These calculated values have been blurred a little, so none is exact.

The value we adopt for the approximate r²SCAN change in band lineup (In₀.₅Ga₀.₅As minus InP) of Bi replacing As or P at the interface of In₀.₅Ga₀.₅As grown on InP(001) (sheet concentration of 0.72×10¹⁴ atoms/cm²) is 0.0 eV.
The approximate HSE06 functional places the (-/0) thermodynamic transition level above the valence band edge for Ti incorporated on the Hf sublattice in monoclinic HfO₄Zr (Pc, monoclinic, ordered alloy) at about 3.06 eV.
Our approximate r²SCAN estimate of the free energy change per solute atom on segregation from the bulk to grain boundaries for Hg in Pd at 450 K is about -0.10 eV.
The conduction-band offset (NaInSe₂ minus ZnSe) that approximate r2SCAN+rVV10 with HSE06 band edges assigns to R-3m NaInSe2(10-14) on F-43m ZnSe(110) is about -1.42 eV.
In this work, the Eb (neutral defects, > 0 is attractive) for the Li–Li complex (Li_{Ga}–Li_{Ga}) in beta-Ga₂O₃ at the approximate HSE06 level is about 2.31 eV.
The (+/2+) thermodynamic transition level above the valence band edge obtained with approximate PBE0 for Sc on Mg's site next to a vacancy of O in MgO (Fm-3m) is about 3.45 eV.
Estimated Eb (neutral defects, > 0 is attractive) for the Pt–Li complex (Pt_{Si}–Liᵢ) in Si (approximate HSE06): about 1.24 eV.
We consider β-Al0.75Ga1.25O3/β-Ga2O3 on β-Al0.75Ga1.25O3(010), for which the approximate dielectric-dependent hybrid + spin-orbit coupling conduction-band offset (β-Ga₂O₃ minus β-Al₀.₇₅Ga₁.₂₅O₃) is -0.53 eV.
The approximate HSE06 data give the Eb (neutral defects, > 0 is attractive) for the vacancy–F complex (Va_{Ca}–Fᵢ) in cubic CaF₂ (remark: the host may rearrange around v_Ca(0)) as 1.4 eV.
The approximate HSE06 functional places the metastable (2-/-) thermodynamic transition level below the conduction band edge for the N–vacancy complex (N_{O}–Va_{O}) in ferroelectric orthorhombic HfO₂ (remark: a level of N_O–v_O may be missing) at about 0.57 eV.
Density functional theory with approximate r2SCAN+rVV10 with HSE06 band edges puts the valence-band offset (CaTe minus MgCO₃) for MgCO₃(10-14) [R-3c] covered by CaTe(100) [Fm-3m] at about 4.24 eV.
Note that the approximate HSE06 Eb (neutral defects, > 0 is attractive) for the As–S complex (As_{N}–S_{N}) in GaN is about 0.03 eV.
The approximate HSE06 + spin-orbit coupling prediction for the energy change on segregation from the bulk of P-doped a-Ni₀.₅₀(Si,Ge)0.50/Si₀.₅Ge₀.₅ contact sample 3 (dopant on Si site 1, layer 4, neighbors: 4 Si) is -1.0 eV.
The entry for ML PbI₂ contacted by PdBi₂ (remark: this method failed a lab check: a barrier's change between two contacts, against spectra) records the approximate r2SCAN+rVV10 with HSE06 band edges n-type Schottky barrier as -0.53 eV.
In approximate r²SCAN, the upper bound on the migration barrier in the (0 1 0) plane associated with Ti diffusing interstitially in polar orthorhombic HfO₂ (q = +4) is about 3.13 eV.
The short answer is that the approximate HSE06 (2-/-) thermodynamic transition level above the valence band edge for the Y–Y complex (Y_{Zr}–Y_{Zr}) in zircon-type O₄SiZr is 0.7 eV.
